Estimates, from a fitted model

Columns: ML-estimated heat conductivity [W/(m K)]; ML-estimated thermal expansion coefficient [10⁻⁶/K]
Ag0.1SnP7Pd2.9 | 4.52, 9.4
Hf0.03Zr0.97O2 | 6.2, 7.2
K4Y2S5 | 1.94, 18.5
Ca4O10Te3 | 2.03, 14.8
GeZr | 16.2, 9.9
Cu0.75Ag0.2Y0.06In0.94Te2 (I-42d) | 1.51, 9.0
RbSrF3 (Pm-3m) | 2.33, 21.5
SnS0.2Se0.8 | 1.12, 16.1